Estimates from a network trained on simulations for possibly hypothetical materials (not simulated directly)

1. SrLaAu2O6 (space group P4/mmm), Sr and La on each other's sites, charge: 0: ML-r2SCAN+U energy to exchange two nearby atoms 0.10 eV
2. double perovskite lanthanum zinc titanate, hydrogen interstitial defect: ML-HSE06 (remark: further charges may be stable) transition level above valence band (+1/0) 3.77 eV
3. hexagonal ZnTa$_3$N$_6$ (10-16) (space group P6$_3$/mcm, #193): ML-r2SCAN work function 5.76 eV
4. Cs2Mg2CdAs3P (space group C2/c): ML-r2SCAN+rVV10 hole mass 0.85 m_e
5. monoclinic Ca$_2$CrMnSi$_2$N (space group Cm, #8): ML-r2SCAN formation energy -0.66 eV per atom
6. rhombohedral CsCa(NO$_2$)$_3$ (space group R3, #146): ML-r2SCAN estimated band gap 3.02 eV
7. monoclinic Ca$_7$Ge$_2$NbN$_9$ (space group P2$_1$/m, #11), one germanium and one niobium atom with their lattice sites swapped, charge: 0: ML-r2SCAN energy to exchange two nearby atoms 1.53 eV
8. BaFe2P2 (space group I4/mmm), (111) surface: an ML model of the study of adsorption in HSE06 (starting from r2SCAN's structures) adsorption energy of HCOO by HSE06 -2.33 eV